Estimated by a model fitted to DFT

cubic LiCl(100)/tetragonal CuGaS2(110) stack by ML-estimated r²SCAN+rVV10 -> work per unit area to separate the interface into two free surfaces 0.35 J/m2